Predictions of a model fitted to DFT (not first-principles results):

When Si$_{\mathrm{i}}$ in thortveitite-type indium disilicate (in the growth environment that most promotes this defect) is calculated with ML-r²SCAN with HSE06 band edges (remark: further charges may be stable), the formation energy with Fermi level in mid gap is 3.11 eV. We ran ML-RPBE on the (101) facet of intermetallic Y$_{2}$Pd$_{4}$Ga$_{3}$ (Cmce) and found that its adsorption energy of S by RPBE is -1.99 eV. We ran an ML model of a dielectric-dependent hybrid with spin–orbit coupling on PbSnO3/Y0.5Bi0.5ScO3 on BaSn0.5Ge0.5O3(001) (remark: this method failed a lab check) and found that its hole barrier from the first layer into the second is -0.29 eV. We ran ML-r²SCAN with HSE06 band edges on a Ti$_{2}$Cu$_{3}$/Si(110) Schottky junction, with segregated Sb (remark: this method failed a lab check) and found that its electron barrier is 0.28 eV. We ran ML-HSE on RbTlSiSe2S (C2/m) and found that its electronic permittivity is 4.82. When HfPt on amorphous HfO2 with 7 O/nm² between them is calculated with ML-r²SCAN (remark: a learned potential made the glass; this method failed a lab check), the effective work function is 3.99 eV. We ran ML-r²SCAN on intermetallic Y$_{3}$RhGa$_{3}$ (P2$_{1}$/m) and found that its plasma frequency is 2.65 eV. When the (110) facet of lithium mercury iodide (Li$_{2}$HgI$_{4}$) (I$\bar{4}$2m) is calculated with ML-r²SCAN+rVV10, the surface energy is 0.18 J/m².